Q: What does ML-r²SCAN give for HoSnSb (P4/mmm)?
A: The imaginary part of the interband dielectric function at 3 eV is 14.2.

Q: What does ML-r²SCAN give for Zr3Ga5 (Cmcm)?
A: The imaginary part of the interband dielectric function at 3 eV is 17.3.

Q: What does ML-r²SCAN give for Y2ScAl4SiNi4 (R3)?
A: The imaginary part of the interband dielectric function at 3 eV is 12.8.

Q: What does ML-r²SCAN give for Sc4IrGa12 (Im-3m)?
A: The imaginary part of the interband dielectric function at 3 eV is 19.0.

Task: estimate the ML-r²SCAN result for Nb5O7 (C2/m).
Answer: imaginary part of the interband dielectric function at 3 eV 8.0

Q: What does ML-r²SCAN give for La4Ga7NiAg5Ru2 (C2/m)?
A: The imaginary part of the interband dielectric function at 3 eV is 10.8.

Task: estimate the ML-r²SCAN result for ZrGeGa4 (Cmcm).
Answer: imaginary part of the interband dielectric function at 3 eV 22.0

Task: estimate the ML-r²SCAN result for VPd (Pmma).
Answer: imaginary part of the interband dielectric function at 3 eV 20.1

Q: What does ML-r²SCAN give for Pr2Ta4MnAl7 (R3m)?
A: The imaginary part of the interband dielectric function at 3 eV is 15.8.

Q: What does ML-r²SCAN give for Ca3Rh2Ge9 (Immm)?
A: The imaginary part of the interband dielectric function at 3 eV is 16.3.

Q: What does ML-r²SCAN give for LiCr2N3 (Imm2)?
A: The imaginary part of the interband dielectric function at 3 eV is 8.5.

Q: What does ML-r²SCAN give for MgAg8In4 (I4/mmm)?
A: The imaginary part of the interband dielectric function at 3 eV is 7.03.

Task: estimate the ML-r²SCAN result for In6GaFe2Ag3 (P4/mmm).
Answer: imaginary part of the interband dielectric function at 3 eV 13.3

Task: estimate the ML-r²SCAN result for Mg2CuH6 (I4/mmm).
Answer: imaginary part of the interband dielectric function at 3 eV 1.37

Task: estimate the ML-r²SCAN result for Sr2Pt2Au (C2/c).
Answer: imaginary part of the interband dielectric function at 3 eV 10.1

Task: estimate the ML-r²SCAN result for TbZr3Ir2 (Fmm2).
Answer: imaginary part of the interband dielectric function at 3 eV 14.8